tetragonal Dy2Ag2Cu (P4/mbm, No. 127), neutral vacancy on the Dy sublattice, Dy-rich / ML-r²SCAN / defect formation energy 2.39 eV
(011)-oriented orthorhombic HfGaAg surface (Cmcm, No. 63) / ML-r²SCAN / surface formation energy 1.47 J/m^2
monoclinic BaGa2O4 (C2, No. 5) / ML-r²SCAN / CBM effective mass 0.39 m₀
rhombohedral Ca3US6 (R-3, No. 148) / ML-r²SCAN / r2SCAN-BTE orientationally averaged lattice thermal conductivity at 300 K in the isotopically pure limit 3.4 W m-1 K-1
Ta3Sn (Pm-3n), (221) surface / ML-r²SCAN / vacuum work function 4.07 eV
Ta3Ba on amorphous HfO2 with 7 O/nm² between them / ML-r²SCAN (remark: a learned potential made the glass; this method failed a lab check) / effective gate work function φm,eff 3.33 eV
a-SiO2/a-HfO2 heterostructure with a ternary oxide interlayer of 50 cation% Hg and 50 cation% Mo / ML-r²SCAN (remark: a learned potential made the glass; this method failed a lab check; the HfO2 is largely crystalline) / ΔVt -0.660 V
monoclinic Ac16InGa7N24 (C2/m, No. 12) / ML-r²SCAN+rVV10 / estimated E_gap 1.59 eV
rhombohedral TiV6Ni (R-3m, No. 166) / ML-r²SCAN / shear modulus 59 GPa
a-Al0.09Ge0.13Se0.78 / ML-HSE (remark: a learned potential made the glass) / estimated band gap excluding tail states 2.24 eV
Fe2SnF10 (P-1), (001) surface, from the bulk band edges / ML-HSE / ionization energy 12.00 eV
Pd, Sb in dilute solid solution / ML-r²SCAN / solution energy E_sol (elemental solute reference) -1.73 eV
tetragonal Ca2HfZrN4 (I-4m2, No. 119), Zr–Hf antisite pair, charge: 0 / ML-r²SCAN / site-exchange energy for two neighboring atoms -0.33 eV
cubic La4RuAg (F-43m, No. 216) / ML-r²SCAN / plasma frequency 1.46 eV
orthorhombic EuFeF5·2H2O (Imma, No. 74) / ML-r²SCAN+U / mh* 13.8 m₀
ZrTe2/1L PtS2 junction / ML-r²SCAN+rVV10 with HSE06 band edges (remark: this method failed a lab check) / n-type Schottky barrier 0.79 eV